Machine-learning estimates, not calculations

Crystal  Method  Remark  Result
Pm-3m HoRh(110) on P212121 Ag2GeO3(001)  estimated r2SCAN+rVV10  this method failed a lab check: work of separation  interface separation energy 3.25 J m⁻²
orthorhombic SrSnO3(001) on cubic BP(110)  estimated r2SCAN+rVV10  -  interface separation energy 2.31 J m⁻²
cubic ScPd3(100) on tetragonal MoSi2(001)  estimated r2SCAN+rVV10  -  interface separation energy 3.98 J m⁻²
tetragonal Sn(100) on orthorhombic Ag3Sn(100)  estimated r2SCAN+rVV10  -  interface separation energy 1.26 J m⁻²
Fd-3m HfMo2(111) on Fm-3m Cu(110)  estimated r2SCAN+rVV10  -  interface separation energy 3.88 J m⁻²
fluorite-type NiSi2(111) on cubic SrCl2(111)  estimated r2SCAN+rVV10  this method failed a lab check: work of separation  interface separation energy 0.28 J m⁻²
hexagonal MgB2(10-10) on orthorhombic PdGe(011)  estimated r2SCAN+rVV10  -  interface separation energy 2.17 J m⁻²
hexagonal TaB2(0001) on orthorhombic YGe(001)  estimated r2SCAN+rVV10  -  interface separation energy 3.06 J m⁻²
Cd(0001) on Ta2Si(101) (CuAl2 structure)  estimated r2SCAN+rVV10  this method has passed no lab check, and failed one on pairs that react  work of interfacial separation per unit area 2.06 J m⁻²
CsCl-type SmRh(110) on orthorhombic PdGe(111)  estimated r2SCAN+rVV10  -  interface separation energy 2.68 J m⁻²
hexagonal HfB2(0001) on hexagonal TiB2(0001)  estimated r2SCAN+rVV10  -  interface separation energy 9.5 J m⁻²
P-4m2 HgCdTe2(100) [zincblende (110)] on Fm-3m NaF(100)  estimated r2SCAN+rVV10  -  interface separation energy 0.17 J m⁻²
Zn(0001) on Si-ended La2SiO5(010) (X1 oxyorthosilicate structure)  estimated r2SCAN+rVV10  this method failed a lab check: a work of adhesion's change between two substrates  work of interfacial separation per unit area 0.51 J m⁻²
α-MoB(001) on cubic ZrRu(111)  estimated r2SCAN+rVV10  -  interface separation energy 4.56 J m⁻²
perovskite LaRhO3(001) on cubic SrTiO3(110)  estimated r2SCAN+rVV10  -  interface separation energy 3.09 J m⁻²
FeB-type ZrGe(110) on rhombohedral As(0001)  estimated r2SCAN+rVV10  -  interface separation energy 1.06 J m⁻²
tetragonal Sn(101) on rock-salt NaI(110)  estimated r2SCAN+rVV10  this method failed a lab check: work of separation  interface separation energy 0.29 J m⁻²
ferroelectric orthorhombic HfO2(100) on cubic Li2Se(111)  estimated r2SCAN+rVV10  -  interface separation energy 0.55 J m⁻²
hexagonal NiAs(10-11) on cubic NiMnSb(111)  estimated r2SCAN+rVV10  -  interface separation energy 3.12 J m⁻²
P21/m ZrSe3(001) on Ia-3 Y2O3(110)  estimated r2SCAN+rVV10  -  interface separation energy 0.53 J m⁻²
rhombohedral MgCN2(01-12) on delafossite CuCrO2(11-20)  estimated r2SCAN+rVV10  -  interface separation energy 1.04 J m⁻²
rutile IrO2(100) on cubic K2Pt(110)  estimated r2SCAN+rVV10  this method failed a lab check: work of separation  interface separation energy 1.53 J m⁻²
film of Ba(110) on B-terminated ZrB2(0001) (aluminium diboride structure)  estimated r2SCAN+rVV10  this method has passed no lab check, and failed one on pairs that react  work of interfacial separation per unit area 3.19 J m⁻²
rhombohedral NiS(11-20) on hexagonal Nb3Se4(10-10)  estimated r2SCAN+rVV10  -  interface separation energy 1.45 J m⁻²
hexagonal Re(0001) on tetragonal Hf2Ge(112)  estimated r2SCAN+rVV10  -  interface separation energy 4.08 J m⁻²
Pmmn TaNi3(010) on Pnnm FeAs2(010)  estimated r2SCAN+rVV10  this method failed a lab check: work of separation  interface separation energy 3.17 J m⁻²
orthorhombic BaI2(001) on γ-Bi2MoO6(100)  estimated r2SCAN+rVV10  -  interface separation energy 0.7 J m⁻²
monoclinic Ga4GeO8(001) on defect chalcopyrite ZnIn2Te4(100)  estimated r2SCAN+rVV10  -  interface separation energy 0.32 J m⁻²
α-Ti3SiC2(0001) on monoclinic CuNbO3(021)  estimated r2SCAN+rVV10  this method failed a lab check: work of separation  interface separation energy 3.69 J m⁻²
hexagonal YCu5(10-10) on rhombohedral Ni3C(11-23)  estimated r2SCAN+rVV10  -  interface separation energy 3.79 J m⁻²
rhombohedral LiPb(10-11) on tetragonal TaO2(100)  estimated r2SCAN+rVV10  -  interface separation energy 1.26 J m⁻²
hexagonal Ru(10-11) on δ-Ni2Si(100)  estimated r2SCAN+rVV10  -  interface separation energy 4.54 J m⁻²